Machine-learning estimates, not calculations

When a Hf–W defect pair (HfZr–WZr) in monoclinic O2Zr is calculated with ML-predicted hybrid DFT (HSE06) (remark: shallow levels aren't counted), the transition level above valence band (+1/0) is 3.51 eV. When As on N's site next to Mg on Si's site in β-Si3N4 (space group P63/m) is calculated with ML-hybrid DFT (HSE06) (remark: shallow levels aren't counted), the transition level above valence band (0/-1) is 2.18 eV. When an Ag–Cl defect pair (Ag_Si–Cl_i) in Si-I is calculated with ML-estimated hybrid DFT (HSE06) (remark: shallow levels aren't counted), the transition level above valence band (+1/0) is 0.38 eV. When a Be–S defect pair (BeSi–SO) in α-quartz O2Si is calculated with ML-predicted hybrid DFT (HSE06) (remark: shallow levels aren't counted), the transition level above valence band (0/-1) is 3.97 eV. When a vacancy–Li defect pair (V_In–Li_i) in CuAu-I ordered As2GaIn (chemically ordered alloy) is calculated with ML-predicted hybrid DFT (HSE06) (remark: shallow levels aren't counted), the transition level above valence band (-1/-2) is 0.57 eV. When a Lu–vacancy defect pair (LuHf–VHf) in monoclinic HfO2 is calculated with ML-estimated hybrid DFT (HSE06) (remark: shallow levels aren't counted), the transition level above valence band (0/-1) is 1.1 eV. We ran ML-estimated hybrid DFT (HSE06) on a F–La defect pair (FN–LaSi) in sinoite (N2OSi2) (remark: shallow levels aren't counted) and found that its transition level above valence band (-1/-3) is 5.95 eV. When C on S's site next to interstitial Na in 2H-MoS2 (space group P63/mmc) is calculated with surrogate hybrid DFT (HSE06) (remark: shallow levels aren't counted), the transition level above valence band (0/-1) is 0.71 eV. We ran estimated hybrid DFT (HSE06) on a Ga–Sn defect pair (GaZn–SnZn) in zinc-blende TeZn (remark: shallow levels aren't counted) and found that its transition level above valence band (+3/+1) is 0.65 eV. We ran ML-estimated hybrid DFT (HSE06) on a Ca–Ti defect pair (CaCu–TiCu) in cuprite (Cu2O) (remark: shallow levels aren't counted) and found that its transition level above valence band (+1/0) is 1.33 eV. When a vacancy–Be defect pair (V_Ga–Be_i) in beta-Ga2O3 (space group C2/m) is calculated with surrogate hybrid DFT (HSE06) (remark: shallow levels aren't counted), the transition level above valence band (0/-1) is 1.71 eV. We ran ML-estimated hybrid DFT (HSE06) on a C–Y defect pair (CGe–YGe) in alpha-quartz GeO2 (remark: shallow levels aren't counted) and found that its transition level above valence band (+1/0) is 1.28 eV.